Learned estimates of DFT results for known or invented materials

ML-r2SCAN run on Ga₉In₂Mg (space group P4/mmm, no. 123) finished: plasma energy ħω_p = 8.61 eV
ML-r²SCAN+U run on Ba₂F₈V (space group C2/m, no. 12) finished: ΔHf = -3.71 eV atom⁻¹
ML-r²SCAN+rVV10 on a learned potential's paths run on As₂S₂Se₂Sn (space group I4̄m2, no. 119), vacancy-mediated tin self-diffusion, ion charge: 2, path: the easiest finished: migration barrier = 0.98 eV
an ML model of a learned potential run on a-Mg₀.₆₂Si₀.₂₇Ti₀.₁₁O₀.₇₅N₀.₄₂ finished: density ρ = 3.02 g/cm^3
ML-r²SCAN, from the Fermi surface run on NbMoN2 (space group P-6m2) finished: average Drude plasma frequency = 5.57 eV
ML-r2SCAN run on WSbO4 (space group Cmmm), (100) surface finished: electron work function = 4.58 eV
ML-r²SCAN with HSE06 band edges run on MgO₂Zn (space group R3̄m, no. 166), substitutional lithium impurity at the zinc site (Li_Zn) (remark: further charges may be stable) finished: acceptor level (-/0) above Ev = 0.64 eV
ML-r2SCAN run on Na₉Nb₁₄O₄₂Rb₃Zn (space group P1, no. 1) finished: high-frequency relative permittivity = 4.30